Al2Na2Te3S [C2] by ML-r2SCAN+rVV10 => highest lattice vibrational frequency 443 cm^-1
CsRbThCl6 [P-31c] by ML-r2SCAN+rVV10 shifted to the HSE06 gap => lowest photon energy with direct absorption coefficient α_dir ≥ 1 μm⁻¹ 6.8 eV
TlLi3F6 [P21/c] by ML-r2SCAN+rVV10 => ZPE 50 meV/atom
CoGe2RuO7 [Fd-3m], at 300 K by ML-r2SCAN+U => coherence contribution to lattice thermal conductivity in percent 12
PtTmSb [F-43m], O replacing Sb, in the growth that favours it most by ML-r2SCAN with HSE06 band edges (remark: further charges may be stable) => E_f(q = +1, E_F = E_VBM) 4.9 eV
Sb2O5 [Cm] by ML-r²SCAN => refractive index 2.0
Mg2Au2CaSr [P-3m1] by ML-r²SCAN => universal elastic anisotropy index 0.6
Y2PdFe [P4/mmm] by ML-r²SCAN => ε_2^inter(0.5 eV) 38
AlNiPd2 [F-43m] by ML-r²SCAN => unscreened free-electron (Drude) plasma energy 5.1 eV
Pd2NaS3 [P-3m1] by ML-r2SCAN+rVV10 => Debye temp. 250 K
Ni3Fe2Eu3Sr2Cl10 [Immm] by ML-r²SCAN => universal elastic anisotropy index 0.5
TaAg3I2F6 [C2/m] by ML-r2SCAN+rVV10 => Young's modulus 21 GPa